Rough figures, taken from calculations and perturbed at random

approximate HSE06 run on baddeleyite-type HfO2, S_O-F_i pair (remark: S_O–F_i(+5) can rearrange into a lower defect; the host may rearrange around S_O–F_i(+5); S_O–F_i(+5) may not be converged; S_O–F_i can rearrange into a lower defect; the host may rearrange around S_O(+6); S_O(+6) may not be converged; F_i can rearrange into a lower defect) finished: defect-pair binding energy for S_O(+6) + F_i(-1) → S_O–F_i(+5) = 3 eV